tetragonal PdRu$_{2}$La$_{5}$ (space group I4/mcm) was studied in ML-DFT-r2SCAN, where its absorption of a small sphere in water (700 to 1350 nm) equals 4.0 μm²/μm³.

orthorhombic ZnMoTi$_{3}$ (space group Cmcm) was studied in ML-DFT-r2SCAN, where its absorption of a small sphere in water (700 to 1350 nm) equals 3.8 μm²/μm³.

Within ML-DFT-r2SCAN, tetragonal Ni$_{7}$Cu$_{3}$Ge$_{2}$ (space group I4/mmm) is found to have an absorption of a small sphere in water (700 to 1350 nm) of 4.0 μm²/μm³.

tetragonal Ga$_{2}$Ni (space group P4/mmm) was studied in ML-DFT-r2SCAN, where its absorption of a small sphere in water (700 to 1350 nm) equals 6.0 μm²/μm³.

Within ML-DFT-r2SCAN, hexagonal RhSc$_{6}$P$_{2}$ (space group P-62m) is found to have an absorption of a small sphere in water (700 to 1350 nm) of 6.3 μm²/μm³.

tetragonal Ru$_{2}$YLaSi$_{2}$ (space group P4mm) was studied in ML-DFT-r2SCAN, where its absorption of a small sphere in water (700 to 1350 nm) equals 6.2 μm²/μm³.

hexagonal Mg$_{6}$Pt$_{3}$La$_{2}$ (space group P-62m) was studied in ML-DFT-r2SCAN, where its absorption of a small sphere in water (700 to 1350 nm) equals 4.2 μm²/μm³.

MgMo4 (space group P-421c) was studied in ML-DFT-r2SCAN, where its absorption of a small sphere in water (700 to 1350 nm) equals 3.1 μm²/μm³.